Surrogate-model predictions

Task: estimate the ML-hybrid DFT (HSE06) result for a vacancy of O next to interstitial K in HfO2 in Pca21.
Answer: E_bind (Fermi energy at mid-gap, positive if bound) 0.15 eV

Task: estimate the estimated hybrid DFT (HSE06) result for a complex of Cd on the La site and Hf on the La site in hexagonal lanthanum(III) oxide (remark: shallow levels aren't counted).
Answer: ε(2-/0) − Ev 4.89 eV

Q: What does ML-hybrid DFT (HSE06) give for a complex of a Zr vacancy defect and an interstitial Cr atom in ordered Hf0.5Zr0.5O2 in Pc, monoclinic (ordered alloy)?
A: The E_bind (neutral pair from neutral constituents, positive if bound) is 8.37 eV.

Task: estimate the ML-hybrid DFT (HSE06) result for Hf on Si's site next to Zn on Si's site in α-quartz SiO2 in P3221 (remark: shallow levels aren't counted).
Answer: ε(1-/0) − Ev 2.35 eV

Q: What does ML-hybrid DFT (HSE06) give for P on N's site next to interstitial Mn in wurtzite GaN in P63mc (remark: shallow levels aren't counted)?
A: The ε(2+/3+) − Ev is 0.76 eV.

Q: What does surrogate hybrid DFT (HSE06) give for K on In's site next to Si on In's site in bixbyite In2O3 in Ia-3 (remark: shallow levels aren't counted)?
A: The ε(1+/2+) − Ev is 0.24 eV.

Task: estimate the ML-predicted hybrid DFT (HSE06) result for a complex of Hf on the Cd site and an interstitial H atom in cadmium(II) telluride.
Answer: E_bind (Fermi energy at the valence band edge, positive if bound) -0.49 eV

Q: What does ML-estimated hybrid DFT (HSE06) give for a complex of Be on the C site and Ru on the Si site in 4H-carborundum?
A: The E_bind ((Be(C)-Ru(Si))¹⁺ from Be(C)¹⁻ + Ru(Si)²⁺, positive if bound) is 2.64 eV.

Task: estimate the ML-predicted hybrid DFT (HSE06) result for a complex of F on the As site and Te on the As site in gallium(III) arsenide.
Answer: E_bind ((F(As)-Te(As))¹⁺ from F(As)⁰ + Te(As)¹⁺, positive if bound) 0.59 eV

Task: estimate the ML-estimated hybrid DFT (HSE06) result for a complex of an interstitial H atom and a native N interstitial in aluminium nitride.
Answer: E_bind ((H(i)-N(i))⁰ from H(i)¹⁺ + N(i)¹⁻, positive if bound) 2.5 eV